Surrogate-model predictions

Formula, Space group, Case, Theory, Remark, Result
cuprite cuprous oxide, -, Ni-F pair (Ni_{i}–F_{O}), ML-estimated HSE06, -, E_bind (energy cost of separating the pair) for (F_{O}-Ni_{i})[0] formed from F_{O}[0] + Ni_{i}[0] 0.87 eV
hafnium silicate, I41/amd, "Sc interstitial migration, zircon-type, q = +3", ML-HSE06, -, migration barrier 0.83 eV
hafnium oxide, Pca21, Ni-Mn pair (Ni_{i}–Mn_{Hf}), ML-predicted HSE06, -, E_bind (energy cost of separating the pair) for (Mn_{Hf}-Ni_{i})[3+] formed from Mn_{Hf}[+] + Ni_{i}[2+] 0.53 eV
calcium fluoride, Fm-3m, Be-As pair (Be_{Ca}–As_{F}), ML-predicted HSE06, -, E_bind (energy cost of separating the pair) for (As_{F}-Be_{Ca})[0] formed from As_{F}[0] + Be_{Ca}[0] 2.07 eV
3C-silicon carbide, F-43m, Li-Co pair (Li_{i}–Co_{C}), surrogate HSE06, -, E_bind (energy cost of separating the pair) for Fermi energy at the valence band edge -0.81 eV
monoclinic ZrO2, P21/c, interstitial H next to interstitial Mn, ML-predicted HSE06, -, E_bind (energy cost of separating the pair) for Fermi energy at mid-gap 0 eV
corundum (alumina), -, I-Cd pair (I_{O}–Cd_{Al}), surrogate HSE06, shallow levels aren't counted, (+/0) defect level above the top of the valence band 1.49 eV
zinc-blende GaAs, F-43m, Mo on Ga's site next to interstitial Li, surrogate HSE06, -, E_bind (energy cost of separating the pair) for (Mo_{Ga}-Li_{i})[0] formed from Mo_{Ga}[−] + Li_{i}[+] 0.57 eV
hexagonal boron nitride, -, Be-O pair (Be_{i}–O_{N}), ML-HSE06, -, E_bind (energy cost of separating the pair) for (O_{N}-Be_{i})[−] formed from O_{N}[−] + Be_{i}[0] 1.19 eV
cubic diamond (carbon), -, K-C pair (K_{i}–C_{i}), ML-HSE06, -, E_bind (energy cost of separating the pair) for (C_{i}-K_{i})[−] formed from C_{i}[2−] + K_{i}[+] 4.84 eV
diamond cubic silicon, -, O-Co pair (O_{i}–Co_{i}), ML-estimated HSE06, -, E_bind (energy cost of separating the pair) for neutral defects 0.39 eV
quartz-type germanium dioxide, -, S-N pair (S_{O}–N_{O}), ML-predicted HSE06, -, E_bind (energy cost of separating the pair) for (N_{O}-S_{O})[3+] formed from N_{O}[+] + S_{O}[2+] 1.27 eV
cubic Sc2O3, Ia-3, Hf on Sc's site next to interstitial H, surrogate HSE06, -, E_bind (energy cost of separating the pair) for neutral defects 3.6 eV
wurtzite GaN, P63mc, interstitial H next to interstitial Mn, estimated HSE06, -, E_bind (energy cost of separating the pair) for (H_{i}-Mn_{i})[+] formed from H_{i}[+] + Mn_{i}[0] 0.86 eV
wurtzite aluminum nitride, -, vacancy-As pair (V_{N}–As_{N}), ML-predicted HSE06, -, E_bind (energy cost of separating the pair) for Fermi energy at the conduction band edge 1.26 eV
α-quartz silica, -, N-C pair (N_{i}–C_{O}), ML-HSE06, shallow levels aren't counted, (3+/2+) defect level above the top of the valence band 0.5 eV